Machine-learning estimates, not calculations

Calculations on MoS$_2$(0001) [P6$_3$/mmc] grown on Ge$_2$Sb$_2$Te$_5$(0001) [P$\bar{3}$m1] with ML-estimated r²SCAN+rVV10 yield a W$_{sep}$ of 0.28 J/m^2.
With ML-estimated r²SCAN+rVV10, we obtain for MgB$_2$(10$\bar{1}$0) [P6/mmm] grown on TaB(111) [Cmcm] a W$_{sep}$ of 4.73 J/m^2.
Calculations on a Be(0001) coating on scheelite-structured HfGeO$_4$(001) with ML-estimated r²SCAN+rVV10 (remark: this method failed a lab check: a work of adhesion's change between two substrates) yield a W$_{sep}$ of 1.28 J/m^2.
Calculations on HoRh(110) [Pm$\bar{3}$m] grown on Ni$_2$B(101) [I4/mcm] with ML-estimated r²SCAN+rVV10 yield a W$_{sep}$ of 3.7 J/m^2.
Calculations on BaO(100) [Fm$\bar{3}$m] grown on ZnGa$_2$O$_4$(100) [Fd$\bar{3}$m] with ML-estimated r²SCAN+rVV10 yield a W$_{sep}$ of 1.09 J/m^2.
With ML-estimated r²SCAN+rVV10, we obtain for FePt(001) [P4/mmm] grown on MgTe$_2$(100) [Pa$\bar{3}$] (remark: this method failed a lab check: work of separation) a W$_{sep}$ of 2.16 J/m^2.
With ML-estimated r²SCAN+rVV10, we obtain for Cmcm FeAl6(001) on Pm-3m NdCd(100) a W$_{sep}$ of 2.74 J/m^2.
Calculations on MnPt(001) [P4/mmm] grown on Bi$_2$GeO$_5$(100) [Cmc2$_1$] with ML-estimated r²SCAN+rVV10 (remark: this method failed a lab check: work of separation) yield a W$_{sep}$ of 2.47 J/m^2.
Calculations on TmTl(110) [Pm$\bar{3}$m] grown on CaNb$_2$O$_6$(100) [Pbcn] with ML-estimated r²SCAN+rVV10 (remark: this method failed a lab check: work of separation) yield a W$_{sep}$ of 1.56 J/m^2.
Calculations on TaSb$_2$(001) [C2/m] grown on TbZn(100) [Pm$\bar{3}$m] with ML-estimated r²SCAN+rVV10 yield a W$_{sep}$ of 3.13 J/m^2.
Calculations on SrSn(111) [Cmcm] grown on LaSF(001) [P4/nmm] with ML-estimated r²SCAN+rVV10 (remark: this method failed a lab check: work of separation) yield a W$_{sep}$ of 0.72 J/m^2.
With ML-estimated r²SCAN+rVV10, we obtain for AgGaSe$_2$(101) [I$\bar{4}$2d] grown on CdZnTe$_2$(100) [P$\bar{4}$m2] [zincblende (110)] a W$_{sep}$ of 0.48 J/m^2.
With ML-estimated r²SCAN+rVV10, we obtain for ZrO$_2$(111) [Fm$\bar{3}$m] grown on BaCl$_2$(001) [Pnma] a W$_{sep}$ of 0.46 J/m^2.
With ML-estimated r²SCAN+rVV10, we obtain for W(110) [Im$\bar{3}$m] grown on NbGa$_3$(112) [I4/mmm] a W$_{sep}$ of 4.47 J/m^2.
With ML-estimated r²SCAN+rVV10, we obtain for an AgMg(110) coating on Ga$_2$O$_3$(11$\bar{2}$0) (corundum type) (remark: this method failed a lab check: a work of adhesion's change between two substrates) a W$_{sep}$ of 1.6 J/m^2.
With ML-estimated r²SCAN+rVV10, we obtain for I-42d CdSnP2(110) on Pnma GdAlO3(100) a W$_{sep}$ of 0.6 J/m^2.